Surrogate-model predictions

| formula | functional | remark | work of separation [J m⁻²] |
|---|---|---|---|
| cubic PrCd (100) grown on orthorhombic MoGe2 (100) | ML-predicted r2SCAN+rVV10 | - | 3.02 |
| Im-3m W(111) on P63/mmc TlInS2(0001) | ML-predicted r2SCAN+rVV10 | this method failed a lab check: work of separation | 0.9 |
| cubic CrN (100) grown on tetragonal Cu2ZnSnSe4 (100) | ML-predicted r2SCAN+rVV10 | - | 0.58 |
| Hf (0001) bonded to LiAlO2 (100) | ML-predicted r2SCAN+rVV10 | this method failed a lab check: a work of adhesion's change between two substrates | 0.89 |
| Pnma Cr3C(001) on Fm-3m LuS(100) | ML-predicted r2SCAN+rVV10 | - | 2.47 |
| cubic Rh (100) grown on cubic Ir2P (111) | ML-predicted r2SCAN+rVV10 | - | 4.23 |
| cubic FeNi3 (111) grown on cubic La (111) | ML-predicted r2SCAN+rVV10 | - | 3.5 |
| cubic Fe (110) grown on cubic Ag (110) | ML-predicted r2SCAN+rVV10 | - | 2.73 |
| cubic Al (111) grown on cubic Na (111) | ML-predicted r2SCAN+rVV10 | - | 0.8 |
| hexagonal MoN (10-10) grown on orthorhombic BaZnF4 (010) | ML-predicted r2SCAN+rVV10 | this method failed a lab check: work of separation | 0.86 |
| tetragonal Ta2Si (101) grown on rhombohedral NiS (11-20) | ML-predicted r2SCAN+rVV10 | - | 3.11 |
| tetragonal NbPd3 (101) grown on tetragonal BAsO4 (100) | ML-predicted r2SCAN+rVV10 | this method failed a lab check: work of separation | 3.13 |